Estimates, from a fitted model

For each compound: ML-estimated lattice constant a [Å]; ML-estimated thermal conductivity κ [W/(m K)]; ML-estimated linear thermal expansion coefficient [ppm/K]; ML-estimated Debye temperature Θ_D [kelvin]; ML-estimated formation energy [eV/atom]
Mo6SmI14 (Pn-3, cubic) = 14.0, 0.72, 23.7, 123, -0.57
Ca2Zn17 (R-3m, rhombohedral) = 9.4, 34, 21.9, 361, -0.21
Li2MgGeS4 (I-42m, tetragonal) = 5.57, 4.6, 9.5, 356, -1.22
Mg2Eu3Ni13 (R-3m, rhombohedral) = 5.20, 21, 13.2, 314, -0.23
BaMnSeO6 (P312, trigonal) = 5.08, 3.2, 8.4, 400, -1.86
Nd0.5Sr1.5NiO4 (I4/mmm, tetragonal) = 4.55, 2.2, 12.3, 405, -2.44
HoSiRh3 (Pm-3m, cubic) = 4.44, 14, 9.6, 345, -0.95
BCoCuO4 (R-3m, rhombohedral) = 7.3, 6.4, 7.7, 516, -1.69
AgGeTi (P-62m, hexagonal) = 6.6, 2.1, 13.7, 334, -0.36
GePPd (P-62m, hexagonal) = 6.6, 9, 11.8, 332, -0.39
N2Cl (Pa-3, cubic) = 7.2, 2.3, 39.3, 138, 0.30
La2SnGe2 (P4/mbm, tetragonal) = 8.2, 7.3, 14.8, 246, -0.82
K3NaSn3Te8 (P4/nbm, tetragonal) = 9.5, 0.50, 26.8, 131, -0.64
Fd-3m AgV2Se4 = 10.7, 0.9, 11.1, 189, -0.66
Hf2Cd3Cu9P7 (P-6, hexagonal) = 8.8, 1.9, 14.3, 285, -0.40
La3CoAlS7 (P6_3, hexagonal) = 10.2, 1.3, 11.0, 279, -1.95